monoclinic NaAc3W21Au3Se52 (space group Cm) was studied in ML-r²SCAN+rVV10, where its lowest plasmon excitation energy equals 19.7 eV.